According to ML-r2SCAN, ZnRhGa2 (space group Cmcm) has a plasma frequency of 5.24 eV. At the ML-r2SCAN level, Sr2RhCu3Ga4 (space group P-4m2) shows a plasma frequency of 4.76 eV. At the ML-r2SCAN level, Ti11Co10Ru3Pt6 (space group Fm-3m) shows a plasma frequency of 2.07 eV. According to ML-r2SCAN, Sc14ZrNb (space group Amm2) has a plasma frequency of 1.66 eV.